# Learned estimates of DFT results for known or invented materials (not calculations)

With ML-r2SCAN+U, we obtain for RbPaOS2 (#11) (remark: without LO-TO splitting) a top optical phonon of 702 cm-1. Calculations on AlVWO6 (P42nm) with ML-r²SCAN (remark: without LO-TO splitting) yield a top optical phonon of 863 cm-1. Calculations on Ag2ZnSnTeS3 (Cm) with ML-r2SCAN+rVV10 (remark: without LO-TO splitting) yield a top optical phonon of 337 cm-1. Calculations on RhTi3IrSe8 (#5) with ML-r²SCAN (remark: without LO-TO splitting) yield a top optical phonon of 304 cm-1.